Estimates, from a fitted model

For each compound: ML-estimated atomic volume [Å³]; ML-estimated Debye temperature Θ_D [K]; ML-estimated melting point [kelvin]; ML-estimated highest optical phonon frequency [meV]
SmPt6Ge6 | 16.9 227 1368 32.6
CaCrWO6 | 12.2 409 1698 108
CuNaO<sub>4</sub>Sb | 12.2 402 1291 94.5
ErRu2Ge2 | 17.3 290 1971 36.9
TcSn<sub>2</sub>H<sub>18</sub>F<sub>6</sub>Br<sub>2</sub> | 12.9 171 309 327
K<sub>2</sub>NaAg<sub>3</sub>P<sub>6</sub>N<sub>6</sub> | 16.2 364 1030 120
Tb3Ge4Pt10Au29 | 17.2 172 1315 25.6
Al<sub>3</sub>Y<sub>13</sub>O<sub>24</sub> | 13.8 516 2414 91.1
CuC<sub>12</sub>I<sub>2</sub>N<sub>4</sub> (P2<sub>1</sub>) | 18.9 210 751 319
As<sub>1.96</sub>P<sub>0.04</sub>O<sub>3</sub> | 16.0 247 609 109
HoSnAg<sub>2</sub> | 21 215 1394 18.7
La<sub>2</sub>Dy<sub>7</sub>NbS<sub>16</sub> | 22 300 1807 45.8
Li2SnTe3 | 31 158 807 42.0
Sm<sub>2</sub>Be<sub>2</sub>SiO<sub>7</sub> | 11.0 569 1915 126
HoAs2Pt | 19.2 244 1601 28.0
Hg<sub>2</sub>N<sub>3</sub>Br | 19.5 154 616 150
Na<sub>2</sub>Ba<sub>7</sub>Al<sub>6</sub>F<sub>33.32</sub>Ni<sub>0.68</sub> | 13.8 348 1129 83.7
Tb<sub>4</sub>N<sub>7</sub>P<sub>6</sub> | 14.3 434 1771 105
YVAsF (P4/nmm) | 16.7 325 1752 46.3
ZnAgPH2O5 | 10.9 322 842 324
Cr<sub>2</sub>Sn<sub>2</sub>P<sub>3</sub>BrO<sub>15</sub> | 13.5 440 1469 144
CuO<sub>4</sub>Ni | 10.0 439 984 88.1
TbLuO<sub>3</sub> | 13.8 395 2516 77.5
CoFeCuO4 | 10.2 455 1383 82.9
ErTeCl | 31 177 1493 27.7
La0.03Zn3In0.97CuS5 | 20 307 1508 44.0
C7ClH6N3Se (P-1) | 12.0 243 487 406
RbErSiS4 | 25 228 1378 66.9
ZrNbFe | 17.1 317 1706 34.6
HBr<sub>2</sub>O<sub>3</sub> | 16.6 177 314 212
Ba<sub>2</sub>Eu<sub>2</sub>Zn<sub>2</sub>C<sub>2</sub>O<sub>11</sub> | 12.9 353 1468 153
Ba<sub>2</sub>YbC<sub>2</sub>O<sub>6</sub>F<sub>3</sub> | 13.7 338 1360 178